BaMgH3F (space group Cmcm), (101) surface, from the bulk band edges by ML-HSE06 => ionization energy 5.15 eV